Surrogate-model predictions

At the surrogate r2SCAN+rVV10 level, orthorhombic Cu3Ge (001) on tetragonal CsAgO (100) (remark: this method failed a lab check: work of separation) shows a work of separation of 0.5 J m⁻². At the surrogate r2SCAN+rVV10 level, P-3m1 AgScSe2(10-14) on P63/mmc TlInS2(10-10) shows a work of separation of 1 J m⁻².